Surrogate-model predictions

## CaF2 (space group Fm-3m), Ni on Ca's site next to Te on F's site
surrogate HSE06 results
remark: shallow levels aren't counted
transition level above valence band (+1/0): 3.81 eV

## alpha-aluminum oxide (space group R-3c), Ta–Cl complex (Ta_Al–Cl_O)
ML-HSE06 results
remark: shallow levels aren't counted
transition level above valence band (+1/0): 6.69 eV

## h-boron nitride, Nb–Fe complex (Nb_B–Fe_B)
ML-predicted HSE06 results
remark: shallow levels aren't counted
transition level above valence band (+1/0): 2.85 eV

## Si2N2O (space group Cmc21), Te on O's site next to interstitial Li
surrogate HSE06 results
remark: shallow levels aren't counted
transition level above valence band (+1/-1): 4.7 eV

## 4H-silicon carbide (space group P63mc), Fe–F complex (Fe_i–F_C)
ML-predicted HSE06 results
remark: shallow levels aren't counted
transition level above valence band (+2/+1): 1.4 eV

## monoclinic HfO2 (space group P21/c), Be on Hf's site next to S on O's site
ML-predicted HSE06 results
remark: shallow levels aren't counted
transition level above valence band (+4/+2): 1.58 eV

## baddeleyite (zirconium dioxide), In–Cd complex (In_Zr–Cd_Zr)
ML-HSE06 results
remark: shallow levels aren't counted
transition level above valence band (0/-1): 0.87 eV

## cubic Y2O3 (space group Ia-3), Cl on O's site next to Zn on Y's site
surrogate HSE06 results
remark: shallow levels aren't counted
transition level above valence band (+4/+2): 0.33 eV

## wurtzite beryllia (space group P63mc), H–Ba complex (H_i–Ba_Be)
surrogate HSE06 results
remark: shallow levels aren't counted
transition level above valence band (+1/-1): 5.64 eV

## wurtzite GaN (space group P63mc), Si on N's site next to Sn on Ga's site
ML-estimated HSE06 results
remark: shallow levels aren't counted
transition level above valence band (+1/0): 0.89 eV

## beta-gallium(III) oxide (space group C2/m), O–Ni complex (O_i–Ni_Ga)
ML-predicted HSE06 results
remark: shallow levels aren't counted
transition level above valence band (+2/+1): 0.48 eV

## HZO (HfZrO4) (space group Pc), S–Mg complex (S_O–Mg_Hf), alloy with ordered site occupancy
ML-predicted HSE06 results
remark: shallow levels aren't counted
transition level above valence band (+4/+2): 1.51 eV

## diamond cubic silicon, Zn–Au complex (Zn_Si–Au_Si)
estimated HSE06 results
remark: shallow levels aren't counted
transition level above valence band (0/-1): 0.38 eV

## β-silicon nitride, Zr–Be complex (Zr_Si–Be_Si)
estimated HSE06 results
remark: shallow levels aren't counted
transition level above valence band (0/-1): 0.87 eV

## zinc blende ZnTe, pair made of a vanadium interstitial and a Si substitutional on Te
ML-estimated HSE06 results
remark: shallow levels aren't counted
transition level above valence band (0/-1): 1.1 eV

## 2H-WS2 (space group P63/mmc), Se on S's site next to interstitial C
estimated HSE06 results
remark: shallow levels aren't counted
transition level above valence band (0/-1): 1.37 eV